Learned estimates of DFT results:

| Compound | Space group | Functional | Debye temperature θD [K] |
|---|---|---|---|
| PdSn4Bi2H6Br2 | P21/c | ML-r2SCAN+rVV10 | 147 |
| YRhGa6 | P4/mmm | ML-r²SCAN | 261 |
| Zr7Ir3 | P63mc | ML-r²SCAN | 235 |
| YAu4Zn3 | P4/mmm | ML-r²SCAN | 166 |
| RhCu3Ga4 | P4/mmm | ML-r²SCAN | 274 |
| Y3ZrZn13InAu4 | I-4 | ML-r²SCAN | 262 |
| HoBi2O4Br | P4/mmm | ML-r²SCAN | 284 |
| YSc2Sb | R-3m | ML-r²SCAN | 306 |
| SrMgSi2Zn2 | P-3m1 | ML-r²SCAN | 366 |
| Cu2Ag2BiB2Se | Pm | ML-r²SCAN | 231 |
| Li10B14O25H2 | F23 | ML-r²SCAN | 951 |
| PdYb2F8 | I-42m | ML-r2SCAN+U | 332 |
| MoFeCoGe | P4/m | ML-r²SCAN | 421 |
| YPdSb | Pnma | ML-r²SCAN | 277 |
| Li2MnSnSe3S | Cm | ML-r²SCAN | 218 |
| Sm9TaTiGa5Mo | P4mm | ML-r²SCAN | 237 |